{"compound": "Hf", "space_group": "P63/mmc, #194", "system": "dilute limit of Co doping", "method": "ML-DFT (r2SCAN)", "ΔH_sol (elemental solute reference) [eV]": 1.1}
{"compound": "Ge", "space_group": "Fm-3m, #225", "system": "dilute limit of Te doping", "method": "ML-DFT (r2SCAN)", "ΔH_sol (elemental solute reference) [eV]": 0.8}